Estimates for ideal, clean interfaces

| Crystal | Theory | Remark | W_sep [J m-2] |
|---|---|---|---|
| film of FeB(210) on Co2B(101) | ML-predicted r2SCAN+rVV10 | - | 3.9 |
| film of YP(100) on SrMoO4(001) | ML-predicted r2SCAN+rVV10 | this method failed a lab check: work of separation | 1.1 |
| film of NiSb(0001) on NiB(111) | ML-predicted r2SCAN+rVV10 | - | 3.3 |
| Ca(001) on B-ended NbB2(0001) (aluminium diboride structure) | ML-predicted r2SCAN+rVV10 | this method has passed no lab check, and failed one on pairs that react | 3.1 |
| film of AuI(001) on ZnSnSb2(100) | ML-predicted r2SCAN+rVV10 | - | 0.3 |
| film of Sc3InN(111) on NdSb(100) | ML-predicted r2SCAN+rVV10 | - | 1.5 |
| film of CuAlTe2(001) on AlSb(100) | ML-predicted r2SCAN+rVV10 | - | 1.9 |
| AgMg(110)/KMgF3(110) (cubic perovskite structure) stack | ML-predicted r2SCAN+rVV10 | this method failed a lab check: a work of adhesion's change between two substrates | 0.7 |
| film of YGe(001) on MnSb(10-11) | ML-predicted r2SCAN+rVV10 | - | 1.8 |
| film of FeNi3(110) on Nb2Se(001) | ML-predicted r2SCAN+rVV10 | - | 2.9 |
| film of GaSb(110) on Ba2BiSbO6(11-20) | ML-predicted r2SCAN+rVV10 | - | 0.9 |
| Ru(0001) on WO2(100) (tugarinovite structure) | ML-predicted r2SCAN+rVV10 | this method has passed no lab check, and failed one on pairs that react | 2.4 |
| film of Mo(110) on LuMg(100) | ML-predicted r2SCAN+rVV10 | - | 3.4 |
| Im-3m Mo(110) on P63/mmc BN(0001) | ML-predicted r2SCAN+rVV10 | this method failed a lab check: work of separation | 1.1 |
| film of TiSi2(111) [Fddd] on CrSBr(001) | ML-predicted r2SCAN+rVV10 | this method failed a lab check: work of separation | 0.3 |
| film of YH2(110) on RuSi(100) | ML-predicted r2SCAN+rVV10 | this method failed a lab check: work of separation | 2.4 |
| film of V2C(010) on KI(110) | ML-predicted r2SCAN+rVV10 | this method failed a lab check: work of separation | 0.8 |
| film of Ta2C(0001) on ScGe2(010) | ML-predicted r2SCAN+rVV10 | - | 4.7 |
| film of HoRh(110) on Pt2B(0001) | ML-predicted r2SCAN+rVV10 | - | 3.5 |
| film of Mo3B2(100) on HgIn(01-12) | ML-predicted r2SCAN+rVV10 | - | 2.5 |
| film of 6H SiC(0001)B on Zn2SnO4(101) [spinel (111)] | ML-predicted r2SCAN+rVV10 | - | 2.9 |
| film of BaCO3(100) on Ca2Sn(100) | ML-predicted r2SCAN+rVV10 | - | 0.9 |
| film of Sn(110) on Y2C3(100) | ML-predicted r2SCAN+rVV10 | - | 1.9 |
| film of Cu(100) on AgI(110) | ML-predicted r2SCAN+rVV10 | this method failed a lab check: work of separation | 1.1 |